amorphous Ge17Si13Sb11Te59 (at.%)
functional: ML-HSE06
remark: a learned potential made the glass
estimated gap without tail states: 1.41 eV

amorphous Al0.86Sr0.14ON0.28
functional: ML-r2SCAN
remark: a learned potential made the glass
estimated band gap Eg including band-tail states: 3.07 eV

amorphous Sr0.35Si0.33Ga0.21Sc0.11O0.94N0.37
functional: ML-r2SCAN
remark: a learned potential made the glass
estimated band gap Eg including band-tail states: 2.95 eV

amorphous Al56Mg25Sc19 oxide
functional: ML-HSE06
remark: a learned potential made the glass
estimated band gap Eg including band-tail states: 5.12 eV

amorphous SiO2–SrO (59 mol% SiO2, 41 mol% SrO)
functional: ML-r2SCAN
remark: a learned potential made the glass
estimated band gap Eg including band-tail states: 4.29 eV

amorphous Ga19Si25As17S39 (at.%)
functional: ML-HSE06
remark: a learned potential made the glass
estimated gap without tail states: 2.36 eV

amorphous As42Si10S48
functional: ML-r2SCAN+D3
remark: a learned potential made the glass
estimated gap without tail states: 2.01 eV

amorphous SiO2–Ta2O5 (87 mol% SiO2, 13 mol% Ta2O5)
functional: ML-HSE06
remark: a learned potential made the glass
estimated band gap Eg including band-tail states: 5.45 eV